Task: estimate the ML-r2SCAN result for Ga1 La1 Pd1 (Pnma, No. 62).
Answer: bulk modulus B 84 GPa

Task: estimate the ML-r2SCAN result for Al1 Cr2 K1 O8 (P-3m1, No. 164).
Answer: static dielectric constant κ 6.9